Properties predicted by machine learning for real and hypothetical materials (not calculations)

Task: estimate the ML-r²SCAN+rVV10 result for amorphous Sb12As17Te71 (remark: a learned potential made the glass).
Answer: formation energy 0.09 eV/atom

Task: estimate the ML-r²SCAN+rVV10 result for hexagonal Mg2Sc3ZnSb3 (P-6m2, No. 187).
Answer: shear modulus 36.6 GPa

Task: estimate the ML model of a dielectric-dependent hybrid + SOC result for the AgSbO3/KNbO3 interface, coherently strained to (001)-oriented GdScO3 (remark: this method failed a lab check).
Answer: electron barrier from the first layer into the second 1.33 eV

Task: estimate the ML-r²SCAN with HSE06 band edges result for a Te-on-P substitution in orthorhombic MoFe2P12 (Pbcn, No. 60) (growth conditions giving the lowest defect formation energy) (remark: further charges may be stable).
Answer: formation energy with Fermi level in mid gap 1.16 eV